A fitted model's guesses for materials that may not exist.

Formula; Space group; Theory; Interband contribution to ε_2 at 1 eV
Al3Co9Pd4Pt24; Cm; ML-r2SCAN; 58
In2PtSiSr2; Cm; ML-r2SCAN; 21
MoN2Tb; Pnma; ML-r2SCAN; 12
AlCuSr2; Cmme; ML-r2SCAN; 24
C3Ni3Tc; R-3; ML-r2SCAN; 40
C9Ge6NaV15; Pbam; ML-r2SCAN; 35
Pt3Sr2Zn; Cm; ML-r2SCAN; 24
La3Co15Sn5Ge9Sb6; Cmcm; ML-r2SCAN; 24
BLa2OY; P4/mmm; ML-r²SCAN+rVV10; 23
AuCuInSc; F-43m; ML-r2SCAN; 25
Co4Ga4Pt; I4/mmm; ML-r2SCAN; 30
GaSr2Ta3; Pmm2; ML-r2SCAN; 24
Pd2Pt2Rh; C2/m; ML-r2SCAN; 64
As2CuLaPd; I-4m2; ML-r2SCAN; 27
BaCoHfNi4Zn; P3m1; ML-r2SCAN; 34
Bi5Ge2Sc4; P2/m; ML-r²SCAN+rVV10; 36
Mg2NbPd8; C2/m; ML-r2SCAN; 43
La6ORh2Te3; C2/m; ML-r²SCAN+rVV10; 11
BaMg5; P-62m; ML-r2SCAN; 42
CEu2Ni2Si; Immm; ML-r2SCAN; 24
Ag3C7Sc10V5; P4/mmm; ML-r2SCAN; 27
MgNi2O6Re; Fm-3m; ML-r2SCAN; 0.7
ScPdSb; Pnma; ML-r2SCAN; 20
Sr3Sn9In2; Immm; ML-r2SCAN; 51